{"compound": "C13H8PdF3N2O3S2", "space_group": "No. 2", "method": "ML-r2SCAN+rVV10 shifted to the HSE06 gap", "birefringence value (Δn) at λ = 589 nm": 0.79}
{"compound": "Fr2LiCoH6", "space_group": "No. 164", "method": "ML-r2SCAN shifted to the HSE06 gap", "birefringence value (Δn) at λ = 589 nm": 0.027}
{"compound": "C6H4LiNO3", "space_group": "No. 160", "method": "ML-r2SCAN+rVV10 shifted to the HSE06 gap", "birefringence value (Δn) at λ = 589 nm": 0.41}
{"compound": "NaSbH3GdP2O10", "space_group": "No. 15", "method": "ML-r2SCAN shifted to the HSE06 gap", "birefringence value (Δn) at λ = 589 nm": 0.036}